Machine-learning estimates, not calculations

| formula | theory | remark | interfacial work of separation [J/m^2] |
|---|---|---|---|
| Fm-3m YH2(110) on Cmc21 BaZnF4(010) | ML-r²SCAN+rVV10 | this method failed a lab check: work of separation | 0.98 |
| PtSn2(110) [Fm-3m] covered by Ag2F(01-11) [P-3m1] | ML-r²SCAN+rVV10 | - | 1.31 |
| YGe(010) [Cmcm] covered by PdCu3(100) [Pm-3m] | ML-r²SCAN+rVV10 | - | 2.84 |
| C54-structured TiSi2(111)–CuPd(110) interface | ML-r²SCAN+rVV10 | this method has passed no lab check, and failed one on pairs that react | 3.35 |
| Sr2NBr(0001) [R-3m] covered by As(0001) [R-3m] | ML-r²SCAN+rVV10 | this method failed a lab check: work of separation | 0.23 |
| Cu2ZnSnS4(100) [I-4] covered by Cs2TeBr6(100) [Fm-3m] | ML-r²SCAN+rVV10 | - | 0.17 |
| R3c Ag3AsS3(11-20) on R-3m MgAl2Se4(0001) | ML-r²SCAN+rVV10 | - | 0.25 |
| Sr-ended SrVO3(001)–Mo(110) interface | ML-r²SCAN+rVV10 | this method has passed no lab check, and failed one on pairs that react | 1.19 |
| FeAs2(101) [Pnnm] covered by Gd2BiO2(001) [I4/mmm] | ML-r²SCAN+rVV10 | this method failed a lab check: work of separation | 2.59 |
| CuGaTe2(110) [I-42d] covered by Xe(110) [Fm-3m] | ML-r²SCAN+rVV10 | - | 0.21 |
| Sr2Nb2O7(010) [Cmc21] covered by HfRu(100) [Pm-3m] | ML-r²SCAN+rVV10 | this method failed a lab check: work of separation | 2.73 |
| Pm-3m BaZrO3(100) on Pn-3m Cu2O(110) | ML-r²SCAN+rVV10 | - | 1.66 |
| TiRu(110) [Pm-3m] covered by LaMg3(110) [Fm-3m] | ML-r²SCAN+rVV10 | - | 2.98 |
| Hf2S(0001) [P63/mmc] covered by NbRu(101) [P4/mmm] | ML-r²SCAN+rVV10 | - | 4.22 |
| SrS(100) [Fm-3m] covered by Co2FeAl(110) [Fm-3m] | ML-r²SCAN+rVV10 | this method failed a lab check: work of separation | 0.77 |
| BeO(0001)B [P63mc] covered by LaRu2(111) [Fd-3m] | ML-r²SCAN+rVV10 | this method failed a lab check: work of separation | 2.22 |
| NiAl(110) on Si-ended Mo3Si(110) (A15 structure) | ML-r²SCAN+rVV10 | this method has passed no lab check, and failed one on pairs that react | 3.06 |
| FeCo(110) [Pm-3m] covered by Fe3Si(100) [Fm-3m] | ML-r²SCAN+rVV10 | - | 4.75 |
| Ba2OTe(001) [P4/nmm] covered by MgTi2O5(110) [Cmcm] | ML-r²SCAN+rVV10 | - | 0.79 |
| MgTiO3(0001)–Pb(001) interface | ML-r²SCAN+rVV10 | this method failed a lab check: a work of adhesion's change between two substrates | 0.5 |
| LiGa(100) [Fd-3m] covered by MnPt(001) [P4/mmm] | ML-r²SCAN+rVV10 | - | 2.85 |
| Pb2ZrTiO6(110) [I4mm] [perovskite (100)] covered by Pt2Si(112) [I4/mmm] | ML-r²SCAN+rVV10 | this method failed a lab check: work of separation | 1.15 |
| Ta-ended tungsten carbide-structured TaN(10−11)–Bi(0001) interface | ML-r²SCAN+rVV10 | this method has passed no lab check, and failed one on pairs that react | 1.57 |
| Tc(0001) [P63/mmc] covered by Cu6Sn5(100) [C2/c] | ML-r²SCAN+rVV10 | - | 3.14 |
| NaCl(100) [Fm-3m] covered by ZnSiN2(100) [Pna21] | ML-r²SCAN+rVV10 | - | 0.51 |
| P21/m TaS3(10-1) on I4/mmm ZrH2(112) | ML-r²SCAN+rVV10 | - | 2.16 |
| P63/mmc PdTe(10-10) on F-43m LiAlGe(110) | ML-r²SCAN+rVV10 | this method failed a lab check: work of separation | 1.25 |
| P63/mmc Tm(10-11) on P21/m TiS3(001) | ML-r²SCAN+rVV10 | this method failed a lab check: work of separation | 3.86 |
| CaTiO3(001) [Pnma] covered by BaTiO3(11-20) [R3m] | ML-r²SCAN+rVV10 | - | 2.64 |
| RbLaO2(0001) [R-3m] covered by LuMg(100) [Pm-3m] | ML-r²SCAN+rVV10 | this method failed a lab check: work of separation | 0.21 |
| HfO2(111) [Fm-3m] covered by Nb5Se4(110) [I4/m] | ML-r²SCAN+rVV10 | this method failed a lab check: work of separation | 0.84 |
| MgTe(10-10) [P63mc] covered by Ti5Te4(110) [I4/m] | ML-r²SCAN+rVV10 | this method failed a lab check: work of separation | 0.3 |